Task: estimate the ML-r2SCAN+U result for Ga12Mo4O17 (P-4).
Answer: estimated direct band gap 1.48 eV

Q: What does ML-r2SCAN meta-GGA give for MoNi2O5 (P-1, no. 2)?
A: The estimated direct band gap is 1.28 eV.